Surrogate-model predictions for known or invented materials.

ML-r2SCAN meta-GGA predicts that the (0001) surface of CrRu3 in P63/mmc has a work function φ of 4.66 eV.
ML-r2SCAN meta-GGA gives a (111)-oriented Yb<sub>3</sub>As<sub>5</sub> surface in #63 a work function φ of 4.15 eV.